> what's the room-temperature ML-estimated second-order elastic constant C44 of GdHSe?
51 GPa